Machine-learning estimates, not calculations

When a defect pair of calcium at the gallium position and boron at the gallium position in β-gallium sesquioxide is calculated with surrogate HSE06, the binding energy of the complex (isolated defects minus complex) for $\mathrm{B_{Ga}}^{+}$ + $\mathrm{Ca_{Ga}}^{0}$ → ($\mathrm{B_{Ga}}$-$\mathrm{Ca_{Ga}}$)$^{+}$ is 0.98 eV. When Cl on C's site next to interstitial H in 3C-SiC [F-43m] is calculated with estimated HSE06, the binding energy of the complex (isolated defects minus complex) for E$_{F}$ at the CBM is 1.48 eV. We ran ML-HSE06 on a defect pair of nitrogen at an interstitial site and tantalum at the hafnium position in orthorhombic hafnium(IV) oxide [Pca2$_{1}$, orthorhombic] and found that its binding energy of the complex (isolated defects minus complex) for $\mathrm{Ta_{Hf}}^{2-}$ + $\mathrm{N_{i}}^{-}$ → ($\mathrm{Ta_{Hf}}$-$\mathrm{N_{i}}$)$^{3-}$ is 0.37 eV. We ran surrogate HSE06 on a vacancy of N next to interstitial Li in wurtzite AlN [P63mc] and found that its binding energy of the complex (isolated defects minus complex) for $\mathrm{V_{N}}^{2-}$ + $\mathrm{Li_{i}}^{+}$ + e⁻ → ($\mathrm{V_{N}}$-$\mathrm{Li_{i}}$)$^{2-}$ is 2.91 eV. When a defect pair of chlorine at an interstitial site and titanium at the copper position in cubic red copper oxide [Pn$\bar{3}$m, cubic] is calculated with ML-HSE06, the binding energy of the complex (isolated defects minus complex) for $\mathrm{Ti_{Cu}}^{+}$ + $\mathrm{Cl_{i}}^{-}$ → ($\mathrm{Ti_{Cu}}$-$\mathrm{Cl_{i}}$)$^{0}$ is 1.03 eV. We ran ML-estimated HSE06 on Fe on Al's site next to interstitial Li in α-Al2O3 [R-3c] and found that its binding energy of the complex (isolated defects minus complex) for $\mathrm{Fe_{Al}}^{0}$ + $\mathrm{Li_{i}}^{+}$ → ($\mathrm{Fe_{Al}}$-$\mathrm{Li_{i}}$)$^{+}$ is 0.12 eV. When a defect pair of scandium at the germanium position and calcium at the germanium position in rutile germanium(IV) oxide [P4$_{2}$/mnm, tetragonal] is calculated with estimated HSE06, the binding energy of the complex (isolated defects minus complex) for neutral pair from neutral constituents is 1.12 eV. When a defect pair of gallium at the indium position and boron at the indium position in bixbyite diindium trioxide [Ia$\bar{3}$, cubic] is calculated with surrogate HSE06, the binding energy of the complex (isolated defects minus complex) for $\mathrm{B_{In}}^{0}$ + $\mathrm{Ga_{In}}^{0}$ → ($\mathrm{B_{In}}$-$\mathrm{Ga_{In}}$)$^{0}$ is 0.03 eV.